Surrogate-model predictions

## hexagonal gallium mononitride, iron dopant on a gallium site paired with potassium in an interstitial position
surrogate HSE06 results
complex binding energy for neutral pair from neutral constituents (positive if bound): 1.25 eV

## monoclinic hafnium(IV) oxide (P2_1/c), beryllium in an interstitial position paired with potassium in an interstitial position
ML-estimated HSE06 results
remark: shallow levels aren't counted
(+3/+1) level's depth below the conduction band minimum: 1.62 eV

## SiC (carborundum) (P6_3mc), diffusion of carbon-site rhenium via carbon vacancies, 4H, q=0
surrogate HSE06 results
migration barrier: 4.13 eV

## zinc-blende CdTe (F-43m), Zn on Cd's site next to interstitial C
surrogate HSE06 results
complex binding energy for neutral pair from neutral constituents (positive if bound): 0.27 eV

## β-gallium sesquioxide (C2/m), lanthanum dopant on a gallium site paired with a nitrogen dopant on an oxygen site
estimated HSE06 results
complex binding energy for La_Ga[0] + N_O[+2] → (La_Ga-N_O)[+2] (positive if bound): -0.07 eV

## CuAu-type InGaAs2, gallium vacancy paired with chromium in an interstitial position, chemically ordered alloy
surrogate HSE06 results
complex binding energy for neutral pair from neutral constituents (positive if bound): 2.57 eV

## wurtzite aluminium nitride, silicon dopant on an aluminum site paired with a strontium dopant on an aluminum site
surrogate HSE06 results
complex binding energy for Si_Al[+1] + Sr_Al[0] → (Si_Al-Sr_Al)[+1] (positive if bound): 0.42 eV

## zircon-type hafnium(IV) silicate, aluminum dopant on a hafnium site paired with a hafnium vacancy
surrogate HSE06 results
complex binding energy for E_F at midgap (positive if bound): -0.95 eV

## zinc-blende SiGe, magnesium dopant on a germanium site paired with a platinum dopant on a germanium site, chemically ordered alloy
ML-predicted HSE06 results
complex binding energy for Mg_Ge[0] + Pt_Ge[+1] → (Mg_Ge-Pt_Ge)[+1] (positive if bound): 0.66 eV

## m-zirconium(IV) oxide, phosphorus dopant on an oxygen site paired with an yttrium dopant on a zirconium site
ML-estimated HSE06 results
complex binding energy for P_O[+2] + Y_Zr[−1] → (P_O-Y_Zr)[+1] (positive if bound): 0.66 eV

## alpha-aluminum(III) oxide (R-3c), aluminum vacancy paired with copper in an interstitial position
ML-HSE06 results
complex binding energy for V_Al[−2] + Cu_i[+2] → (V_Al-Cu_i)[0] (positive if bound): 4.18 eV

## ceria (ceric oxide) (Fm-3m), potassium dopant on a cerium site paired with a nitrogen dopant on an oxygen site
estimated HSE06 results
remark: shallow levels aren't counted
(+4/+2) level relative to the valence band maximum: 0.97 eV

## h-BN (P63/mmc), C on B's site next to Cl on N's site
ML-predicted HSE06 results
remark: shallow levels aren't counted
(+2/+1) level relative to the valence band maximum: 1.37 eV

## InGaZnO4 (indium gallium zinc oxide) (P2/m), niobium dopant on an indium site paired with a tungsten dopant on a zinc site, chemically ordered alloy
ML-predicted HSE06 results
complex binding energy for Nb_In[+2] + W_Zn[+2] → (Nb_In-W_Zn)[+4] (positive if bound): -0.95 eV

## rutile GeO2 (P42/mnm), Al on Ge's site next to Na on Ge's site
surrogate HSE06 results
complex binding energy for Al_Ge[−1] + Na_Ge[−1] → (Al_Ge-Na_Ge)[−2] (positive if bound): 0.02 eV

## Si2N2O (disilicon dinitride oxide) (Cmc2_1), arsenic dopant on an oxygen site paired with an oxygen vacancy
ML-predicted HSE06 results
remark: shallow levels aren't counted
acceptor ionization energy (0/−1): 2.77 eV

## HfZrO4 (hafnium zirconate) (Pc), bromine dopant on an oxygen site paired with a lanthanum dopant on a hafnium site, chemically ordered alloy
ML-HSE06 results
remark: shallow levels aren't counted
(+2/0) level relative to the valence band maximum: 0.99 eV

## wurtzite zinc monoxide (P6_3mc), hafnium dopant on a zinc site paired with a titanium dopant on a zinc site
surrogate HSE06 results
remark: shallow levels aren't counted
(+4/+3) level relative to the valence band maximum: 1.47 eV

## C (Fd-3m), Mn on C's site next to Si on C's site
estimated HSE06 results
complex binding energy for E_F at the CBM (positive if bound): -0.59 eV

## rutile tin(IV) oxide (P4_2/mnm), silicon dopant on a tin site paired with an yttrium dopant on a tin site
surrogate HSE06 results
complex binding energy for E_F at midgap (positive if bound): 0.36 eV

## MgO (Fm-3m), Na on Mg's site next to interstitial K
surrogate HSE06 results
complex binding energy for E_F at the CBM (positive if bound): 0.54 eV

## zircon (ZrSiO4), indium dopant on a zirconium site paired with hydrogen in an interstitial position
ML-HSE06 results
complex binding energy for In_Zr[−1] + H_i[+1] → (In_Zr-H_i)[0] (positive if bound): 0.62 eV

## ZnSe (F-43m), Br migration by the interstitial mechanism, zinc-blende, charge -1
ML-estimated HSE06 results
migration barrier: 0.88 eV

## diamond cubic elemental silicon (Fd-3m), iron in an interstitial position paired with nickel in an interstitial position
ML-estimated HSE06 results
complex binding energy for Fe_i[0] + Ni_i[0] → (Fe_i-Ni_i)[0] (positive if bound): 0.18 eV

## CaF2 (calcium difluoride) (Fm-3m), tin dopant on a calcium site paired with hydrogen in an interstitial position
estimated HSE06 results
complex binding energy for neutral pair from neutral constituents (positive if bound): 1.27 eV

## zinc-blende InP (F-43m), Mg on In's site next to Ta on In's site
ML-estimated HSE06 results
remark: shallow levels aren't counted
(+1/0) level relative to the valence band maximum: 1.25 eV

## c-boron monoarsenide, lithium dopant on a boron site paired with a sulfur dopant on an arsenic site
estimated HSE06 results
complex binding energy for Li_B[0] + S_As[+1] → (Li_B-S_As)[+1] (positive if bound): 1.31 eV